ML estimates (not simulated directly)

- Mg6Cu6Be (R-3m): ML-r2SCAN formation energy E_f calculated with spin–orbit coupling (SOC) -0.1 eV/atom